Every entry in this file is a machine-learned estimate of what the listed functional would return, not a calculated or measured result. Some random noise has been added.

Density functional theory with ML-estimated r2SCAN puts the interfacial work of separation for the Sb(0001)/C-ended ζ-Fe2N-type W2C(110) interface with Cr at 1.88 monolayer coverage (remark: not checked against measurements) at 2.29 J/m2.
When Ge containing an extra Cu atom between lattice sites attached to the B3V cluster is treated with ML-estimated HSE06, the interstitial trapping energy (energy before capture minus energy after, neutral charge states throughout) is 3.25 eV.
Evaluating the pairing energy (isolated neutral defects minus neutral pair, positive if bound) for the product of an interstitial Fe atom falling into the V_Cu defect in Cu2O with ML-estimated HSE06 gives 3.1 eV.
Next is the nearest-neighbour pair of a single Cr interstitial and the Ta interstitial in SiGe, where ML-estimated HSE06 puts the pair binding energy (energy of the isolated neutral defects minus that of the neutral pair) at about 0.4 eV.
Here the relaxed work of separation (cost per unit area of detaching the film, with the impurity on the more favourable face) for an interface holding 9.4 B atoms per square nanometre between Ag(111) and ReB2(11-20) (rhenium diboride structure) (remark: not checked against measurements) is given by ML-estimated r2SCAN as 1.46 J/m2.
